ML-r2SCAN+rVV10 predicts that the monolayer SnSe2/W(111) interface has an unrelaxed work of adhesion of 6.38 J m-2.

ML-r2SCAN+rVV10 gives the monolayer phosphorene/Rh(110) interface an unrelaxed work of adhesion of 5.04 J m-2.

ML-r2SCAN+rVV10 predicts that the monolayer SnS2/TaSe2 interface has an unrelaxed work of adhesion of 0.24 J m-2.

ML-r2SCAN+rVV10 predicts that the monolayer InSe/Ti(10-11) interface has an unrelaxed work of adhesion of 5.21 J m-2.

ML-r2SCAN+rVV10 gives the monolayer BiOBr/TiS2 interface an unrelaxed work of adhesion of 0.23 J m-2.

ML-r2SCAN+rVV10 predicts that the monolayer MoSe2/TaC(100) interface has an unrelaxed work of adhesion of 0.72 J m-2.

ML-r2SCAN+rVV10 gives the monolayer PdSe2/Ag(111) interface an unrelaxed work of adhesion of 0.99 J m-2.

ML-r2SCAN+rVV10 predicts that the monolayer GaSe/Os(0001) interface has an unrelaxed work of adhesion of 0.98 J m-2.

ML-r2SCAN+rVV10 predicts that the monolayer GaTe/Ag(100) interface has an unrelaxed work of adhesion of 0.63 J m-2.

ML-r2SCAN+rVV10 predicts that the monolayer MoSi2N4/TiS2 interface has an unrelaxed work of adhesion of 0.29 J m-2.

ML-r2SCAN+rVV10 predicts that the monolayer SnO/Co(0001) interface has an unrelaxed work of adhesion of 1.58 J m-2.

ML-r2SCAN+rVV10 gives the monolayer ZrS3/Ca2N interface an unrelaxed work of adhesion of 3.15 J m-2.

ML-r2SCAN+rVV10 predicts that the monolayer PtSe2/PdTe2 interface has an unrelaxed work of adhesion of 0.31 J m-2.

ML-r2SCAN+rVV10 predicts that monolayer GaSe on PdBi2 has an unrelaxed work of adhesion of 0.27 J m-2.

ML-r2SCAN+rVV10 predicts that monolayer MoS2 on Ru(0001) has an unrelaxed work of adhesion of 1.71 J m-2.

ML-r2SCAN+rVV10 predicts that monolayer HfSe2 on ZrN(100) has an unrelaxed work of adhesion of 1.46 J m-2.

ML-r2SCAN+rVV10 gives the monolayer ZrS2/Cu(111) interface an unrelaxed work of adhesion of 1.16 J m-2.

ML-r2SCAN+rVV10 predicts that monolayer ZrNCl on NiSi2(111) has an unrelaxed work of adhesion of 0.27 J m-2.

ML-r2SCAN+rVV10 predicts that the monolayer MoSSe (Se side down)/RhTe2 interface has an unrelaxed work of adhesion of 0.32 J m-2.

ML-r2SCAN+rVV10 gives the monolayer WSSe (S side down)/Ti2CCl2 interface an unrelaxed work of adhesion of 0.29 J m-2.

ML-r2SCAN+rVV10 predicts that the monolayer ZrSe2/PtTe interface has an unrelaxed work of adhesion of 0.30 J m-2.

ML-r2SCAN+rVV10 gives monolayer SnSe2 on Sn(100) an unrelaxed work of adhesion of 0.70 J m-2.

ML-r2SCAN+rVV10 gives the monolayer PbI2/Mo(111) interface an unrelaxed work of adhesion of 0.74 J m-2.

ML-r2SCAN+rVV10 predicts that the monolayer Bi2Se3/TaS2 interface has an unrelaxed work of adhesion of 0.27 J m-2.